A dilute P solute in W in Im-3m was studied in ML-DFT-r2SCAN, where its impurity solution energy relative to its pure element equals 1.39 eV.

Within ML-r2SCAN+D3, melt-quenched amorphous Te₅₃Ge₃₂Sb₉S₆ (remark: a learned potential made the glass) is found to have an estimated band gap (tail states excluded) of 0.99 eV.

Be2 Si1 Y2 Zn1 in Pmm2, no. 25 was studied in ML-DFT-r2SCAN, where its estimated energy band gap equals 0.00 eV.

Ge3 Rh2 Ru1 Sb1 V12 in I4mm, no. 107 was studied in ML-DFT-r2SCAN, where its ΔEf equals -0.37 eV per atom.

a (210)-oriented Bi1 Pm1 Se3 surface in Pnma, no. 62 was studied in ML-r2SCAN+rVV10 (remark: 4f levels left out), where its valence band maximum below the vacuum level equals 5.38 eV.

Within ML-DFT-r2SCAN, amorphous SiO₂/HfO₂ with a mixed-oxide dipole layer (75% Tb, 25% Sc) (remark: a learned potential made the glass; this method failed a lab check; the HfO2 is largely crystalline) is found to have a ΔVth of -0.359 V.

Within ML-DFT-PBEsol, a (10-12)-oriented C1 Cr6 N2 surface in P-31m, no. 162 is found to have a work function of 4.27 eV.

The point defect Va_O[0] in distrontium rhodate in I4/mmm, no. 139 (oxygen chemical potential at its upper limit) was studied in ML-DFT-r2SCAN, where its energy of formation equals 2.46 eV.

the interface of GaAs with Ge₀.₅₃₁₂₅Si₀.₄₆₈₇₅ on Si₀.₂₅Ge₀.₇₅(001) was studied in ML-HSE06+SOC (remark: this method failed a lab check), where its conduction band step from GaAs to Si₀.₄₆₈₇₅Ge₀.₅₃₁₂₅ equals -0.20 eV.

Within ML-DFT-HSE06, BaTb2Fe2O7 in P42/mnm (remark: 4f levels left out) is found to have an estimated energy band gap of 3.70 eV.

Within ML-DFT-r2SCAN, the Pd(Be) alloy at 500 K is found to have a free energy of solute segregation to grain boundaries of -0.54 eV.

the AgTa–amorphous ZrO₂ interface, interfacial oxygen 7 nm⁻² was studied in ML-DFT-r2SCAN (remark: a learned potential made the glass; this method failed a lab check), where its eWF equals 4.40 eV.

Within ML-r2SCAN+U+rVV10, NiSnF6·6H2O in R-3 is found to have a ΔEf of -1.56 eV per atom.

Bi3 O14 Ta3 Zn2 in R-3m, no. 166 was studied in ML-DFT-HSE06, where its ε∞ equals 5.50.

Within ML-DFT-r2SCAN, As1 Co4 Ge3 La2 in P4mm, no. 99 is found to have an estimated energy band gap of 0.00 eV.

In1 Pd4 Pt3 in C2/m, no. 12 was studied in ML-DFT-r2SCAN, where its intraband plasma frequency equals 4.20 eV.